Calculated results with some random noise added

monoclinic hafnium oxide (P2_1/c), Ta–C defect pair (TaHf–CO) / approximate HSE06 / (+4/+3) level relative to the valence band maximum 2.66 eV
α-Al2O3 (R-3c), Si on Al's site next to Y on Al's site / approximate HSE06 / binding energy (Si_Al⁺¹ + Y_Al⁰ → (Si_Al-Y_Al)⁺¹, positive means attraction) 0 eV
wurtzite GaN (P63mc), P on N's site next to P on N's site / approximate HSE06 / binding energy (P_N⁰ + P_N⁰ → (P_N-P_N)⁰, positive means attraction) -0.16 eV